{"compound": "Rb₃NaMo₂O₈", "space_group": "C2/c, monoclinic", "method": "ML-r2SCAN", "bulk modulus [GPa]": 28.4}
{"compound": "Mg₂HgZnSe₄", "space_group": "I4̄2m, tetragonal", "method": "ML-HSE06", "estimated Eg [eV]": 2.14}
{"compound": "Hg₂Ge₂SbP₃", "space_group": "C2, monoclinic", "system": "(100) surface", "method": "ML-r2SCAN", "specific surface energy [J m-2]": 0.50}
{"compound": "AlGaNi₂SbAs", "space_group": "Pnma, orthorhombic", "system": "(102) surface", "method": "ML-r2SCAN", "work function Φ [eV]": 4.57}